Estimated by a model fitted to DFT

Formula; Space group; Case; Theory; Remark; Result
tetragonal rutile SnO₂; -; defect pair of a vanadium interstitial and a vacant tin site; estimated DFT-HSE06; shallow levels aren't counted; E(+2/+1) - E_VBM 1.03 eV
zinc-blende InP; F-43m; extra N atom between lattice sites and an extra F atom between lattice sites side by side; ML-predicted HSE06; -; energy released by the reaction F_i(-1) + N_i(+1) → F_i–N_i(0) 1.07 eV
4H-SiC; -; vacancy left by a missing Si atom in the first coordination shell of In substituting for C; ML-estimated HSE06; -; charge-conserving binding energy for In_C(-1) + v_Si(-1) → In_C–v_Si(-2) 3.68 eV
anatase TiO2; I41/amd; Cu_i-Na_i pair; ML-HSE06; -; reaction energy gain for Cu_i(+3) + Na_i(+1) → Cu_i–Na_i(+4) -0.14 eV
bulk 2H-MoS2; -; Mo vacancy paired with a K interstitial; ML-estimated HSE06; -; charge-conserving binding energy for v_Mo(-3) + K_i(+1) → v_Mo–K_i(-2) 1.95 eV
bixbyite In2O3; -; interstitial F next to interstitial N; surrogate HSE06; -; binding energy of the complex formed via F_i(-1) + N_i(+1) → F_i–N_i(0) 0.84 eV
monoclinic HfO2; P21/c; C_Hf-F_O pair; ML-estimated HSE06; shallow levels aren't counted; +3/+2 level relative to the VBM 0.25 eV
zinc-blende ZnSe; -; nearest-neighbor pair of a vacant selenium site and a germanium atom occupying a zinc site; ML-predicted HSE06; -; binding energy (positive if they attract) (Ge_Zn(+2) + v_Se(0) → Ge_Zn–v_Se(+2)) 0.92 eV
θ-Al2O3; -; Hf substituting for Al and the Se_O substitutional defect on neighbouring sites; ML-predicted HSE06; -; complex binding energy for total charge 0 0.38 eV
wurtzite AlN; -; Zn on Al's site next to interstitial Cl; ML-HSE06; -; binding energy evaluated at the conduction band's bottom -0.08 eV
BN; F-43m; nearest-neighbor pair of a F interstitial and substitutional C on the N sublattice; estimated HSE06; -; fixed-charge binding energy (q = +1) 2.17 eV
rhombohedral LaAlO3; -; F interstitial and interstitial Ni on neighbouring sites; ML-estimated HSE06; -; binding energy (positive if they attract) (F_i(-1) + Ni_i(+2) → F_i–Ni_i(+1)) 0.81 eV
cubic GaAs; -; Cr interstitial adjacent to a vacant As site; ML-estimated HSE06; -; stabilization energy of the pair in v_As(-1) + Cr_i(+1) → v_As–Cr_i(0) 1.7 eV
Cu2O; Pn-3m; Sb interstitial with charge +5, cuprite; ML-estimated HSE06; -; long-range migration barrier 1.65 eV
m-ZrO2; -; As substituting for O next to interstitial F; ML-estimated HSE06; shallow levels aren't counted; charge transition level (+1/0) below the conduction band minimum 2.71 eV
silicon; -; Fe atom at an interstitial site beside a Zn atom occupying a Si site; ML-predicted HSE06; shallow levels aren't counted; position of the +1/0 level above the VBM 0.15 eV
beta-Si3N4; -; As on Si's site next to Sr on Si's site; ML-HSE06; -; neutral complex dissociation energy 3.63 eV
rock-salt MgO; -; nearest-neighbour configuration of B substituting for Mg and one As atom in place of a host Mg atom; ML-estimated HSE06; -; pair binding energy at total charge 0 2.16 eV
W; Im-3m; vacancy-mediated chlorine diffusion, bcc, on W's site, paired with a vacancy of W; ML-predicted r2SCAN; -; kinetic barrier to long-range diffusion 1.9 eV
zinc-blende CdTe; F-43m; zirconium on the cadmium site next to a V_Cd vacancy; ML-estimated HSE06; -; neutral-state association energy 2.97 eV
GaP; F-43m; Pd interstitial [0], zinc-blende; estimated r2SCAN; -; diffusion barrier 0.45 eV
wurtzite GaN; -; Cu interstitial adjacent to a single Sn atom replacing Ga; ML-estimated HSE06; shallow levels aren't counted; thermodynamic +2/0 level above the valence band 2.52 eV
crystalline InGaZnO4, with Ga and Zn ordered in rows; -; Fe_i interstitial beside a Si_O substitution; ML-HSE06; -; binding energy for Si_O(-2) + Fe_i(+1) → Si_O–Fe_i(-1) 1.58 eV
cubic Y2O3; Ia-3; first-neighbour pair formed by one Ti atom in place of a host Y atom and a single Zr atom replacing Y; ML-estimated HSE06; -; binding energy in the neutral charge state 0.58 eV
diamond; -; nearest-neighbor pair of substitutional tungsten on the carbon sublattice and beryllium substituting for carbon; ML-HSE06; shallow levels aren't counted; +2/+1 level below the conduction band minimum 5.07 eV
WSe2; P63/mmc; diffusing Ru interstitials, q = +2, bulk 2H; estimated HSE06; -; migration barrier 1.51 eV
α-quartz SiO2; -; Sc on the Si sublattice directly beside interstitial Cu; ML-estimated HSE06; -; binding energy of the 0 complex 1.56 eV
β-Ga2O3; -; extra Be atom between lattice sites paired with Cu occupying one Ga site at nearest-neighbour distance; ML-estimated HSE06; shallow levels aren't counted; energy of the +1/0 transition above the valence band top 1.77 eV
Si2N2O; Cmc21; boron replacing a silicon atom paired with a cobalt atom at an interstitial site; estimated HSE06; -; binding energy for all-neutral constituents 5.16 eV
GaSb; F-43m; Ta_Ga bound to a nearest-neighbour Ga vacancy with charge -1, zinc-blende; ML-predicted HSE06; -; rate-limiting migration barrier 1.96 eV
HfZrO4; Pc; complex of a single O interstitial and the La-on-Zr substitution at nearest-neighbour separation, an ordered alloy; ML-estimated HSE06; shallow levels aren't counted; +2/+1 thermodynamic level (from VBM) 0.65 eV